Estimates for ideal, clean interfaces

Within ML-predicted r2SCAN+rVV10, the cubic ScRh$_3$(110)/monoclinic Pt$_3$Si(11$\bar{1}$) interface is found to have a work of separation W$_{sep}$ of 3.83 J m-2.
Within ML-predicted r2SCAN+rVV10, Fddd Sc2Te3(001) on I-42d CdSnAs2(110) is found to have a work of separation W$_{sep}$ of 0.94 J m-2.